# ML estimates (not calculations)

ML-r2SCAN meta-GGA gives amorphous SiO2/HfO2 with a mixed-oxide dipole layer (75% Gd, 25% Eu) (remark: a learned potential made the glass; this method failed a lab check; the HfO2 is largely crystalline) a gate threshold voltage shift of -0.451 V.
ML-r2SCAN+rVV10 with HSE06 band edges gives Cd(0001) on a rhombohedral oxyfluoride-structured YOF(0001) substrate a Φ_Bn of 2.70 eV.
ML-HSE06 hybrid DFT predicts that PbBi6Mg2Yb4Ca3Cs8 [P4/mmm] has an estimated VBM–CBM gap of 0.92 eV.
ML-r2SCAN with HSE06 band edges gives N on the O site (NO) in SrBa4O5 [I4/m] (in the growth environment that most promotes this defect) (remark: further charges may be stable) an energy of defect formation with the Fermi level at the gap centre of 1.13 eV.
ML-r2SCAN meta-GGA predicts that YNi on H-terminated diamond(110) has an interface energy E_int of 0.20 J/m^2.
ML-r2SCAN meta-GGA gives CrTiY3S8 [R3] an electron effective mass of 3.5 m₀.
ML-r2SCAN with hybrid band edges predicts that a film of Mg0.6Hf0.4O1.4 on 4H-SiC (remark: a learned potential made the glass; this method failed a lab check) has a CBO (Mg0.6Hf0.4O1.4 relative to 4H-SiC) of 0.53 eV.
ML-r2SCAN+U gives Mn3As2O8 [I-4] a B_0 of 105 GPa.